According to ML-HSE06 with spin–orbit coupling, a Cd₀.₄₃₇₅Zn₀.₅₆₂₅Se/Al₀.₄₃₇₅In₀.₅₆₂₅As heterostructure, coherently strained to (001)-oriented InP (remark: this method failed a lab check) has a ΔEc (In₀.₅₆₂₅Al₀.₄₃₇₅As relative to Zn₀.₅₆₂₅Cd₀.₄₃₇₅Se) of 0.2 eV. At the ML-HSE06 with spin–orbit coupling level, an In₀.₂₅Al₀.₆₂₅Ga₀.₁₂₅As/Ga₀.₈₇₅Al₀.₁₂₅As heterostructure, coherently strained to (110)-oriented InP (remark: this method failed a lab check) shows a ΔEc (Al₀.₁₂₅Ga₀.₈₇₅As relative to In₀.₂₅Al₀.₆₂₅Ga₀.₁₂₅As) of -0.5 eV. According to ML-HSE06 with spin–orbit coupling, a MgSe₀.₆₂₅S₀.₃₇₅/InAs heterostructure, coherently strained to (110)-oriented GaAs (remark: this method failed a lab check) has a ΔEc (InAs relative to MgS₀.₃₇₅Se₀.₆₂₅) of -1.0 eV. According to ML-HSE06 with spin–orbit coupling, an InP₀.₅As₀.₅/Ga₀.₃₇₅In₀.₆₂₅As heterostructure, coherently strained to (110)-oriented InAs₀.₅₆₂₅Sb₀.₄₃₇₅ (remark: this method failed a lab check) has a ΔEc (In₀.₆₂₅Ga₀.₃₇₅As relative to InAs₀.₅P₀.₅) of -0.2 eV. At the ML-HSE06 with spin–orbit coupling level, In0.75Al0.1875Ga0.0625As0.75Sb0.25/Al0.875Ga0.125Sb on GaSb(001) (remark: this method failed a lab check) shows a ΔEc (Al₀.₈₇₅Ga₀.₁₂₅Sb relative to In₀.₇₅Al₀.₁₈₇₅Ga₀.₀₆₂₅As₀.₇₅Sb₀.₂₅) of 1.1 eV. At the ML-HSE06 with spin–orbit coupling level, a Ge/Ge₀.₈₄₃₇₅Si₀.₁₅₆₂₅ heterostructure, coherently strained to (110)-oriented InP (remark: this method failed a lab check) shows a ΔEc (Si₀.₁₅₆₂₅Ge₀.₈₄₃₇₅ relative to Ge) of 0.0 eV. At the ML-HSE06 with spin–orbit coupling level, an AlSb₀.₆₈₇₅As₀.₃₁₂₅/Ga₀.₈₇₅In₀.₁₂₅Sb heterostructure, coherently strained to (001)-oriented AlAs (remark: this method failed a lab check) shows a ΔEc (In₀.₁₂₅Ga₀.₈₇₅Sb relative to AlAs₀.₃₁₂₅Sb₀.₆₈₇₅) of 0.1 eV. According to ML-HSE06 with spin–orbit coupling, an In₀.₅Al₀.₅As₀.₃₁₂₅P₀.₆₈₇₅/ZnSe heterostructure, coherently strained to (001)-oriented Ge (remark: this method failed a lab check) has a ΔEc (ZnSe relative to In₀.₅Al₀.₅As₀.₃₁₂₅P₀.₆₈₇₅) of -0.2 eV. At the ML-HSE06 with spin–orbit coupling level, a Ga₀.₁₂₅In₀.₈₇₅As/In₀.₁₈₇₅Al₀.₆₂₅Ga₀.₁₈₇₅As₀.₂₅Sb₀.₇₅ heterostructure, coherently strained to (001)-oriented InAs (remark: this method failed a lab check) shows a ΔEc (In₀.₁₈₇₅Al₀.₆₂₅Ga₀.₁₈₇₅As₀.₂₅Sb₀.₇₅ relative to In₀.₈₇₅Ga₀.₁₂₅As) of 1.3 eV. At the ML-HSE06 with spin–orbit coupling level, Cd0.875Mg0.125Se/InAs0.375P0.625 on InP(001) (remark: this method failed a lab check) shows a ΔEc (InAs₀.₃₇₅P₀.₆₂₅ relative to Cd₀.₈₇₅Mg₀.₁₂₅Se) of 0.0 eV. At the ML-HSE06 with spin–orbit coupling level, a Sn₀.₀₃₁₂₅Ge₀.₉₆₈₇₅/GaP heterostructure, coherently strained to (110)-oriented Si₀.₇₅Ge₀.₂₅ (remark: this method failed a lab check) shows a ΔEc (GaP relative to Ge₀.₉₆₈₇₅Sn₀.₀₃₁₂₅) of 0.3 eV. According to ML-HSE06 with spin–orbit coupling, a Ga₀.₄₃₇₅Al₀.₅₆₂₅As/GaSb₀.₅₆₂₅As₀.₄₃₇₅ heterostructure, coherently strained to (001)-oriented AlAs₀.₈₁₂₅P₀.₁₈₇₅ (remark: this method failed a lab check) has a ΔEc (GaAs₀.₄₃₇₅Sb₀.₅₆₂₅ relative to Al₀.₅₆₂₅Ga₀.₄₃₇₅As) of -0.1 eV. According to ML-HSE06 with spin–orbit coupling, a Ge₀.₃₇₅Si₀.₆₂₅/Sn₀.₀₃₁₂₅Si₀.₉₆₈₇₅ heterostructure, coherently strained to (001)-oriented Si (remark: this method failed a lab check) has a ΔEc (Si₀.₉₆₈₇₅Sn₀.₀₃₁₂₅ relative to Si₀.₆₂₅Ge₀.₃₇₅) of -0.1 eV. According to ML-HSE06 with spin–orbit coupling, an Al₀.₀₆₂₅In₀.₉₃₇₅P/Al₀.₅In₀.₅As heterostructure, coherently strained to (001)-oriented GaSb (remark: this method failed a lab check) has a ΔEc (In₀.₅Al₀.₅As relative to In₀.₉₃₇₅Al₀.₀₆₂₅P) of 0.1 eV. At the ML-HSE06 with spin–orbit coupling level, a Ga₀.₆₂₅Al₀.₃₇₅As/Ga₀.₈₇₅In₀.₁₂₅As heterostructure, coherently strained to (001)-oriented GaAs (remark: this method failed a lab check) shows a ΔEc (In₀.₁₂₅Ga₀.₈₇₅As relative to Al₀.₃₇₅Ga₀.₆₂₅As) of -0.5 eV. According to ML-HSE06 with spin–orbit coupling, MgS0.75Se0.125Te0.125/Si0.78125Ge0.21875 on InP(001) (remark: this method failed a lab check) has a ΔEc (Si₀.₇₈₁₂₅Ge₀.₂₁₈₇₅ relative to MgS₀.₇₅Se₀.₁₂₅Te₀.₁₂₅) of -1.0 eV. At the ML-HSE06 with spin–orbit coupling level, a Ga₀.₅In₀.₅As/Cd₀.₈₇₅Mg₀.₁₂₅S₀.₈₁₂₅Te₀.₁₈₇₅ heterostructure, coherently strained to (110)-oriented In₀.₈₇₅Ga₀.₁₂₅P (remark: this method failed a lab check) shows a ΔEc (Cd₀.₈₇₅Mg₀.₁₂₅S₀.₈₁₂₅Te₀.₁₈₇₅ relative to In₀.₅Ga₀.₅As) of 0.1 eV. According to ML-HSE06 with spin–orbit coupling, a Ga₀.₃₁₂₅In₀.₆₈₇₅P/Hg₀.₄₃₇₅Zn₀.₅₆₂₅S₀.₁₂₅Te₀.₈₇₅ heterostructure, coherently strained to (001)-oriented AlAs₀.₈₇₅Sb₀.₁₂₅ (remark: this method failed a lab check) has a ΔEc (Hg₀.₄₃₇₅Zn₀.₅₆₂₅S₀.₁₂₅Te₀.₈₇₅ relative to In₀.₆₈₇₅Ga₀.₃₁₂₅P) of 0.0 eV. At the ML-HSE06 with spin–orbit coupling level, a Si/In₀.₅Al₀.₅As₀.₃₇₅P₀.₆₂₅ heterostructure, coherently strained to (110)-oriented GaAs (remark: this method failed a lab check) shows a ΔEc (In₀.₅Al₀.₅As₀.₃₇₅P₀.₆₂₅ relative to Si) of 0.5 eV. According to ML-HSE06 with spin–orbit coupling, a GaSb₀.₅As₀.₅/Ga₀.₆₂₅Al₀.₃₇₅As heterostructure, coherently strained to (001)-oriented In₀.₃₁₂₅Ga₀.₆₈₇₅As (remark: this method failed a lab check) has a ΔEc (Al₀.₃₇₅Ga₀.₆₂₅As relative to GaAs₀.₅Sb₀.₅) of 0.1 eV. At the ML-HSE06 with spin–orbit coupling level, a Ga₀.₈₇₅In₀.₁₂₅Sb/In₀.₃₁₂₅Al₀.₆₈₇₅As₀.₃₇₅Sb₀.₆₂₅ heterostructure, coherently strained to (110)-oriented GaSb (remark: this method failed a lab check) shows a ΔEc (In₀.₃₁₂₅Al₀.₆₈₇₅As₀.₃₇₅Sb₀.₆₂₅ relative to In₀.₁₂₅Ga₀.₈₇₅Sb) of 0.3 eV. According to ML-HSE06 with spin–orbit coupling, a Ge₀.₆₅₆₂₅Si₀.₃₄₃₇₅/InP heterostructure, coherently strained to (001)-oriented InP (remark: this method failed a lab check) has a ΔEc (InP relative to Si₀.₃₄₃₇₅Ge₀.₆₅₆₂₅) of 0.2 eV. At the ML-HSE06 with spin–orbit coupling level, CdTe/CdSe0.5625Te0.4375 on ZnTe(110) (remark: this method failed a lab check) shows a ΔEc (CdSe₀.₅₆₂₅Te₀.₄₃₇₅ relative to CdTe) of -0.5 eV. At the ML-HSE06 with spin–orbit coupling level, a Ge₀.₉₀₆₂₅Si₀.₀₉₃₇₅/Zn₀.₆₈₇₅Hg₀.₃₁₂₅Se heterostructure, coherently strained to (110)-oriented GaAs (remark: this method failed a lab check) shows a ΔEc (Hg₀.₃₁₂₅Zn₀.₆₈₇₅Se relative to Si₀.₀₉₃₇₅Ge₀.₉₀₆₂₅) of -0.4 eV.